Properties predicted by machine learning for materials that may not exist (not first-principles results):

With ML-r2SCAN+U+rVV10, we obtain for CeUBr2Cl4 in Pm an estimated electronic band gap of 1.19 eV.

With ML-HSE06, we obtain for CsSc(SO4)2 in P-3m1 an estimated electronic band gap of 6.08 eV.

With ML-HSE06, we obtain for Sr3Sc3Hg2O2 in P31m an estimated electronic band gap of 0.00 eV.

Calculations on tetragonal InGaP2(100) [zincblende (110)] with a rock-salt MgO(100) overlayer, coincidence cell 2 with ML-r2SCAN+rVV10 with HSE06 band edges yield a VBM of MgO relative to InGaP2 of -1.66 eV.